Machine-learning estimates, not calculations

Within estimated DFT-HSE06, the Se_{Si}–Sb_{Si} complex in zinc blende SiGe (#216) (modeled as an ordered alloy) (remark: shallow levels aren't counted) is found to have a (+1/0) CTL above the VBM of 1.07 eV.
Within estimated DFT-HSE06, the V_{Zr}–Sr_{Hf} complex in HfZrO4 (#7) (modeled as an ordered alloy) is found to have an E_b (neutral pair from neutral constituents, isolated defects minus complex) of 1.81 eV.
Within ML-predicted DFT-HSE06, the Ni_{La}–Mg_{La} complex in rhombohedral perovskite LaAlO3 is found to have an E_b (neutral pair from neutral constituents, isolated defects minus complex) of 0.66 eV.
The H_{i}–Se_{N} complex in w-AlN was studied in ML-predicted DFT-HSE06, where its E_b (n-type limit, E_F = E_c, isolated defects minus complex) equals 0.64 eV.
Within surrogate DFT-HSE06, the N_{i}–Ag_{Sr} complex in antiferrodistortive SrTiO3 (remark: shallow levels aren't counted) is found to have a (+1/0) CTL above the VBM of 1.64 eV.
The O_{i}–Na_{Ga} complex in beta-Ga2O3 was studied in ML-DFT-HSE06 (remark: shallow levels aren't counted), where its (0/-1) CTL above the VBM equals 1.3 eV.
The Be_{i}–W_{Al} complex in α-Al2O3 was studied in ML-DFT-HSE06, where its E_b (W_{Al}^0 + Be_{i}^+2 -> (W_{Al}-Be_{i})^+2, isolated defects minus complex) equals 0.48 eV.
The Fe_{i}–P_{B} complex in cubic BAs (#216) was studied in estimated DFT-HSE06, where its E_b (p-type limit, E_F = E_v, isolated defects minus complex) equals -0.9 eV.
Within ML-estimated DFT-HSE06, the Mg_{In}–K_{In} complex in bixbyite In2O3 (remark: shallow levels aren't counted) is found to have a (0/-1) CTL above the VBM of 1.12 eV.
Within estimated DFT-HSE06, the W_{Ca}–Sn_{Ca} complex in CaF2 (#225) (remark: shallow levels aren't counted) is found to have a (0/-1) CTL above the VBM of 7.88 eV.
The C_{i}–S_{O} complex in C-type Sc2O3 was studied in ML-DFT-HSE06, where its E_b (neutral pair from neutral constituents, isolated defects minus complex) equals 0.61 eV.
The Pd_{Si}–B_{Si} complex in c-Si was studied in ML-predicted DFT-HSE06 (remark: shallow levels aren't counted), where its (0/-1) CTL above the VBM equals 0.7 eV.
The F_{i}–P_{C} complex in diamond (C) was studied in ML-predicted DFT-HSE06, where its E_b (P_{C}^+1 + F_{i}^-1 -> (P_{C}-F_{i})^0, isolated defects minus complex) equals 0.97 eV.
The Ni_{i}–S_{O} complex in monoclinic HfO2 (#14) was studied in ML-estimated DFT-HSE06, where its E_b (S_{O}^0 + Ni_{i}^0 -> (S_{O}-Ni_{i})^0, isolated defects minus complex) equals 0.65 eV.
Within estimated DFT-r2SCAN, silicon-vacancy-assisted migration of silicon-site strontium in fluorite-type CoSi2 (#225) is found to have a migration barrier of 2.44 eV.
Within ML-estimated DFT-HSE06, the Cl_{O}–C_{O} complex in wurtzite ZnO is found to have an E_b (C_{O}^+2 + Cl_{O}^+1 -> (C_{O}-Cl_{O})^+3, isolated defects minus complex) of -0.62 eV.
The Mg_{Ti}–La_{Ti} complex in rutile TiO2 (#136) was studied in estimated DFT-HSE06, where its E_b (La_{Ti}^-1 + Mg_{Ti}^-2 -> (La_{Ti}-Mg_{Ti})^-3, isolated defects minus complex) equals -0.07 eV.
The Li_{i}–F_{O} complex in monoclinic ZrO2 (#14) was studied in ML-predicted DFT-HSE06, where its E_b (neutral pair from neutral constituents, isolated defects minus complex) equals 0.37 eV.
P on C's site next to interstitial Cl in 4H-SiC (P63mc) was studied in ML-estimated DFT-HSE06, where its E_b (P_{C}^+1 + Cl_{i}^+1 -> (P_{C}-Cl_{i})^+2, isolated defects minus complex) equals -0.52 eV.
F on Te's site next to Na on Cd's site in zinc-blende CdTe (F-43m) was studied in ML-estimated DFT-HSE06, where its E_b (F_{Te}^+1 + Na_{Cd}^-1 -> (F_{Te}-Na_{Cd})^0, isolated defects minus complex) equals 1.04 eV.
Within ML-estimated DFT-HSE06, Cd on Hf's site next to Fe on Hf's site in HfSiO4 (I41/amd) is found to have an E_b (neutral pair from neutral constituents, isolated defects minus complex) of 0.59 eV.
Antimony hopping between interstitial positions in bulk 2H-MoS2 (#194) (q=-1) was studied in ML-estimated DFT-r2SCAN, where its migration barrier equals 1.03 eV.
Within surrogate DFT-HSE06, gallium-vacancy-assisted migration of gallium-site sodium in wurtzite GaN (#186) (q=-5) is found to have a migration barrier of 2.28 eV.
Within ML-predicted DFT-HSE06, Ag on Si's site next to a vacancy of O in alpha-quartz SiO2 (P3221) (remark: shallow levels aren't counted) is found to have a (-1/-2) CTL above the VBM of 4.92 eV.
The V_{Ce}–Li_{Ce} complex in ceria (CeO2) (#225) was studied in surrogate DFT-HSE06, where its E_b (neutral pair from neutral constituents, isolated defects minus complex) equals 1.46 eV.
The Ga_{Sn}–C_{O} complex in rutile SnO2 (#136) was studied in ML-DFT-HSE06, where its E_b (E_F = E_v + E_g/2, isolated defects minus complex) equals 3.2 eV.
Mg on In's site next to interstitial vanadium (V, which isn't a vacancy) in zinc-blende InP (F-43m) was studied in ML-estimated DFT-HSE06, where its E_b (E_F = E_v + E_g/2, isolated defects minus complex) equals 0.91 eV.
Within estimated DFT-HSE06, the Sn_{Zn}–Na_{Zn} complex in zinc blende ZnS (#216) is found to have an E_b (Na_{Zn}^-1 + Sn_{Zn}^0 -> (Na_{Zn}-Sn_{Zn})^-1, isolated defects minus complex) of 0.17 eV.
Within ML-estimated DFT-r2SCAN, Pt migration by the interstitial mechanism in Si2N2O (Cmc21) (orthorhombic, charge +2) is found to have a migration barrier of 0.85 eV.
Within ML-estimated DFT-HSE06, hydrogen hopping between interstitial positions in ordered zinc blende InGaAs2 (#115) (q=-1) is found to have a migration barrier of 0.76 eV.
Within surrogate DFT-HSE06, Sc on Ga's site next to a vacancy of O in InGaZnO4 (P2/m) (an ordered alloy) is found to have an E_b (Sc_{Ga}^0 + V_{O}^0 -> (Sc_{Ga}-V_{O})^0, isolated defects minus complex) of -0.16 eV.
Within ML-predicted DFT-HSE06, the Be_{Y}–As_{Y} complex in cubic Y2O3 is found to have an E_b (As_{Y}^+2 + Be_{Y}^0 -> (As_{Y}-Be_{Y})^+2, isolated defects minus complex) of 0.97 eV.